Surrogate-model predictions (not simulated directly)

ML-r2SCAN+rVV10 and HSE06 run on K5Te3 (I4/m) finished: electronic permittivity = 4.04
ML-r2SCAN and r2SCAN+rVV10 run on Si4Sb4Se9S3 (C2) finished: electronic permittivity = 8.6
ML-r2SCAN run on BiHo3O6 (Cmm2) finished: electronic permittivity = 4.56
ML-r2SCAN run on Zn12Ta8Mg6O27F22 (P42/nmc) finished: electronic permittivity by r2SCAN = 3.32
ML-r2SCAN run on Ta3LaO6 (P63/mcm) finished: electronic permittivity = 7.87
ML-r2SCAN run on CuTl3Y2Te5Se4 (P-1) finished: electronic permittivity by r2SCAN = 14.2
ML-HSE06 run on ScMgNa2F7 (Imma) finished: electronic permittivity = 1.92
ML-HSE06 run on BiAuCaSr (P4/nmm) finished: electronic permittivity = 21.8
ML-HSE06 run on Tl3BSe3 (P21/m) finished: electronic permittivity = 8.2
ML-HSE06 run on chalcopyrite ZnSiN2 finished: electronic permittivity = 4.65
ML-r2SCAN run on In4KAs3Se2 (P-4m2) finished: electronic permittivity by r2SCAN = 8.8
ML-HSE06 run on Ga2Al2Si3O12 (P21/m) finished: electronic permittivity = 2.77
ML-r2SCAN run on ZnMg4Se5 (R3m) finished: electronic permittivity by r2SCAN = 4.61
ML-HSE06 run on Ru2AlRb8F16 (R-3c) finished: electronic permittivity = 2.16
ML-HSE06 run on zinc-blende AgBr finished: electronic permittivity = 3.68
ML-HSE06 run on La2CN3Cl (Cmmm) finished: electronic permittivity = 4.51